- Fm-3m CdO(100) on P-3m1 La2O2S(0001): ML-r²SCAN+rVV10 (remark: this method failed a lab check) separation work 1.0 J m-2